Calculated results with some random noise added

According to approximate HSE, a missing O atom complexed with a C substitutional on O in alpha-quartz silicon dioxide (space group P3₂21) (remark: the host may rearrange around C_O–v_O(+4); C_O–v_O(+4) may not be converged; C_O–v_O(+2) has rearranged away from the named sites; the host may rearrange around C_O–v_O(+2); a lower state of C_O–v_O(+2) may be missing; C_O–v_O(+2) may not be converged) has a transition level above valence band (+4/+2) of 0.46 eV.
At the approximate HSE level, v_Al-mediated Ga_Al diffusion in θ-aluminum oxide (space group C2/m) (charge state -3) shows a migration barrier (along [0 1 0]) of 2.76 eV.
According to approximate HSE, a N substitutional on C complexed with antisite C on the Si sublattice in 4H-silicon carbide has a binding energy (positive if they attract) (Fermi level at the conduction band's bottom) of 1.62 eV.
According to approximate HSE, a B substitutional on Si complexed with an Al substitutional on Si in beta-silicon nitride has a transition level above valence band (-1/-2) of 2.05 eV.
According to approximate HSE, a Mg substitutional on Hf complexed with a Mg substitutional on Hf in monoclinic hafnia (remark: the host may rearrange around Mg_Hf–Mg_Hf(0); the host may rearrange around Mg_Hf–Mg_Hf(-1)) has a transition level below conduction band (0/-1) of 4.09 eV.
According to approximate HSE, a Bi-vacancy complex in silicon (remark: at or just beyond a band edge in HSE06) has a transition level above valence band (-1/-2) of 0.96 eV.
According to approximate HSE, a missing S atom complexed with a Ta substitutional on Mo in molybdenite (molybdenum disulphide) (space group P6₃/mmc) has a transition level above valence band (-1/-2) of 1.74 eV.
According to approximate HSE, a missing N atom complexed with a C substitutional on N in cubic boron nitride (space group F4̄3m) (remark: C_N–v_N can rearrange into a lower defect) has a transition level above valence band (0/-1) of 5.58 eV.
According to approximate HSE, P at a substitutional site complexed with O at a substitutional site in cubic diamond (carbon) has a binding energy (positive if they attract) (O_C(-1) + P_C(+1) → O_C–P_C(0)) of 2.92 eV.
At the approximate HSE level, a N substitutional on Se complexed with a N substitutional on Se in 2H-tungsten diselenide (remark: N_Se–N_Se(-1) has its parts in two layers) shows a transition level above valence band (0/-1) of 0.63 eV.
According to approximate HSE, a missing Ga atom complexed with a Mg substitutional on Ga in monoclinic gallium(III) oxide (remark: Mg_Ga–v_Ga(-3) may not be converged; Mg_Ga–v_Ga can rearrange into a lower defect; the host may rearrange around v_Ga(-2); v_Ga can rearrange into a lower defect) has a binding energy (positive if they attract) (Fermi level at mid-gap) of -0.51 eV.
At the approximate HSE level, the N self-interstitial complexed with a Sc substitutional on Al in aluminum nitride shows a binding energy (positive if they attract) (Sc_Al(0) + N_i(-3) → Sc_Al–N_i(-3)) of 0.57 eV.
At the approximate HSE level, H at an interstitial site complexed with a Re substitutional on W in 2H-tungsten disulphide (space group P6₃/mmc) (remark: the donor level of Re_W is probably too deep) shows a binding energy (positive if they attract) (Fermi level at mid-gap) of 0.2 eV.
According to approximate HSE, a missing O atom complexed with a B substitutional on Mg in magnesia (remark: B_Mg–v_O can rearrange into a lower defect) has a transition level above valence band (+1/0) of 4.76 eV.
According to approximate r²SCAN, C hopping between interstitial positions in orthorhombic disilicon dinitride oxide (space group Cmc2₁) (charge state 0) (remark: At the highest saddle the closed shell isn't the lowest electronic state) has a migration barrier (in all three dimensions) of 3.62 eV.
At the approximate HSE level, Ga on In's site next to interstitial O in bixbyite In2O3 (space group Ia-3) shows a binding energy (positive if they attract) (Ga_In(0) + O_i(+2) → Ga_In–O_i(+2)) of 0.52 eV.
At the approximate HSE level, a missing La atom complexed with a Si substitutional on Al in rhombohedral LAO (remark: the host may rearrange around Si_Al–v_La(+2); a lower state of Si_Al–v_La(+2) may be missing; the host may rearrange around Si_Al–v_La(+1)) shows a transition level above valence band (+2/+1) of 0.69 eV.
At the approximate HSE level, an In substitutional on Zn complexed with a F substitutional on O in zinc(II) oxide shows a binding energy (positive if they attract) (F_O(+1) + In_Zn(+1) + 2 e⁻ → F_O–In_Zn(0)) of -0.56 eV.
According to approximate HSE, an oxygen divacancy in anatase titania (space group I4₁/amd) has a binding energy (positive if they attract) (v_O(+2) + v_O(+2) → v_O–v_O(+4)) of -0.54 eV.
According to approximate HSE, a missing O atom complexed with a Ga substitutional on Hf in monoclinic HZO (space group Pc) (an ordered alloy) has a binding energy (positive if they attract) (Ga_Hf(-1) + v_O(-1) → Ga_Hf–v_O(-2)) of 1.6 eV.
According to approximate HSE, Li at an interstitial site complexed with a C substitutional on As in gallium(III) arsenide has a binding energy (positive if they attract) (Fermi level at mid-gap) of 0.2 eV.
According to approximate HSE, a Zn substitutional on In complexed with a C substitutional on P in indium(III) phosphide (remark: C_P–Zn_In(+2) can rearrange into a lower defect; the host may rearrange around C_P–Zn_In(+2)) has a binding energy (positive if they attract) (C_P(-1) + Zn_In(-1) + 4 h⁺ → C_P–Zn_In(+2)) of 0.18 eV.
According to approximate HSE, a P substitutional on Te complexed with a P substitutional on Te in zinc telluride has a binding energy (positive if they attract) (P_Te(-1) + P_Te(-1) + 3 h⁺ → P_Te–P_Te(+1)) of 0.06 eV.
At the approximate r²SCAN level, Fe hopping between interstitial positions in gallium(III) nitride (charge state +2, unpaired electrons: 4) shows a migration barrier (within the (0 0 1) plane) of 0.66 eV.